* Ag2Ga2Se3S (space group C2): ML-HSE06+D3 energy of formation -0.54 eV/atom
* aluminum hafnium oxynitride glass (Al0.93Hf0.07O0.486N0.699): ML-r2SCAN+rVV10 (remark: a learned potential made the glass) Young's modulus 202 GPa